Approximate values from a learned model for real and hypothetical materials (not simulated directly)

C2/m CuAl(001) on R-3m PtCoO2(0001), fit 2 | ML-r²SCAN+rVV10 (remark: this method failed a lab check) | work of interfacial separation: 6.11 J/m²
orthorhombic Pd3Te2(021) grown on orthorhombic NiSi(001) | ML-r²SCAN+rVV10 (remark: this method failed a lab check) | work of interfacial separation: 2.52 J/m²
tetragonal ScAgSb2 [P4/nmm, no. 129] | ML-DFT (r2SCAN) | E_f: -0.48 eV/atom
hexagonal Mg3La3(BO3)5 [P6_3mc, no. 186] | ML-DFT (r2SCAN) | static εr: 13.3
rhombohedral PtBi3 [R-3m, no. 166] | ML-r²SCAN+rVV10 | B0: 60 GPa
non-crystalline germanium-tellurium-sulfur (41 at.% Ge, 41 at.% Te and 18 at.% S) | ML-r²SCAN+rVV10 (remark: a learned potential made the glass) | ΔEf: -0.02 eV/atom
cubic InSb(110)/orthorhombic Si2N2O(110) | ML-r²SCAN+rVV10 with HSE06 band edges | VBO (InSb relative to Si2N2O): 2.23 eV
β-In0.25Ga1.75O3/β-Al0.75Ga1.25O3 on β-Ga2O3(−201) | an ML model of a dielectric-dependent hybrid+SOC (remark: this method failed a lab check) | VBO (β-In0.25Ga1.75O3 relative to β-Al0.75Ga1.25O3): 0.24 eV
tetragonal YZr2Al2 [P4/mbm, no. 127] | ML-DFT (r2SCAN) | modulus of rigidity: 61 GPa
Hf3Rh5/AlGaN2(000-1) interface | ML-r²SCAN with HSE06 band edges (remark: this method failed a lab check) | Schottky barrier height for electrons: 1.95 eV
hexagonal ScB2(10-11) grown on tetragonal BaTiO3(100) | ML-r²SCAN+rVV10 (remark: this method failed a lab check) | work of interfacial separation: 2.13 J/m²
NbH2 on Si(001) | ML-DFT (r2SCAN) | interface energy: 1.11 J/m²
MgVSbRuO9 [Cc] | ML-hybrid DFT (HSE06) | predicted band gap Eg: 1.75 eV
trigonal Be15Al4O21 [P31m, no. 157] | ML-r²SCAN+U | E_f: -3.09 eV/atom
Ir(As) alloy at 450 K | ML-DFT (r2SCAN) | ΔG_seg (bulk → GB): -1.16 eV
monoclinic Mn3FeNi6 [Cm, no. 8] | ML-DFT (r2SCAN) | modulus of rigidity: 80 GPa
non-crystalline Hf-Y-Al-O (cation ratio Hf:Y:Al = 50:33:17) | ML-r²SCAN+rVV10 (remark: a learned potential made the glass) | ΔEf: -3.71 eV/atom
(110) cubic Mg2ZnBa surface [Fm-3m, no. 225] | ML-r²SCAN+rVV10 | vacuum work function: 2.81 eV
rhombohedral Rb2Pd(IO3)6 [R-3, no. 148], 300 K | ML-DFT (r2SCAN) | isotopically pure lattice thermal conductivity: 1.25 W m⁻¹ K⁻¹
CuAg5 [Cmmm], (131) surface | ML-BEEF-vdW, on RPBE's structures | O adsorption energy (BEEF-vdW): 1.28 eV
crystalline Ti3Hf on amorphous ZrO2 | ML-DFT (r2SCAN) (remark: a learned potential made the glass) | unrelaxed work of adhesion: 4.87 J/m²
Si0.28125Ge0.59375Sn0.125–Si heterointerface, coherently strained to (110)-oriented Si | ML-HSE06+SOC (remark: this method failed a lab check) | VBO (Si0.28125Ge0.59375Sn0.125 relative to Si): 1.07 eV
V3Tc/a-HfO2 | ML-DFT (r2SCAN) (remark: a learned potential made the glass) | unrelaxed work of adhesion: 3.23 J/m²
P-3m1 La2O3(0001) on Im-3 IrAs3(110) | ML-r²SCAN+rVV10 (remark: this method failed a lab check) | work of interfacial separation: 0.96 J/m²